Surrogate-model predictions

formula & space group & system & functional & remark & result \\
\hline
HfO2 & Pca21 & Y_Hf-Li_i pair & ML-HSE06 & shallow levels aren't counted & thermodynamic charge transition level (0/-2) from the valence band 5.61 eV \\
quartz-type GeO2 & - & one Mg atom in place of a host Ge atom immediately neighbouring the P_Ge substitutional defect & ML-predicted HSE06 & - & binding energy for Mg_Ge(+1) + P_Ge(+1) → Mg_Ge–P_Ge(+2) 0.52 eV \\
In2O3 & Ia-3 & nickel migration by the interstitial mechanism, bixbyite, charge +1 & surrogate HSE06 & - & kinetic barrier to long-range diffusion 0.64 eV \\
SiGe & F-43m & interstitial Bi diffusion, ordered zinc-blende, charge +3 & ML-estimated r2SCAN & - & migration enthalpy 1.62 eV \\
β-Ga2O3 & - & nearest-neighbour pair of an interstitial O atom and C occupying one O site & ML-estimated HSE06 & - & complex binding energy for total charge -2 1.03 eV \\
rock-salt MgO & - & Re in place of one Mg atom paired with a Cl atom at an interstitial site & surrogate HSE06 & - & binding energy evaluated at the conduction band's bottom 0.43 eV \\
alpha-quartz SiO2 & P3221 & substitutional arsenic on the oxygen sublattice paired with a silicon interstitial & ML-HSE06 & - & E_B (neutral) 3.43 eV \\
4H-SiC & P63mc & Cl_Si-Si_C pair & ML-HSE06 & - & fixed-charge binding energy for Cl_Si(-1) + Si_C(0) → Cl_Si–Si_C(-1) 1.76 eV \\